Machine-learning estimates, not calculations

According to ML-estimated r2SCAN+rVV10, hexagonal Pr (0001) on a body-centered cubic Na (111) substrate has a W<sub>sep</sub> of 0.8 J m-2. According to ML-estimated r2SCAN+rVV10, cubic PrH<sub>2</sub> (110) on a cubic PbTe (110) substrate (remark: this method failed a lab check: work of separation) has a W<sub>sep</sub> of 0.97 J m-2.